## CoRh4Ir7 (space group P-1, No. 2)
ML-DFT-r2SCAN results
resistivity scaling figure of merit ρλ for the best axis: 7.2 ×10⁻¹⁶ Ω m²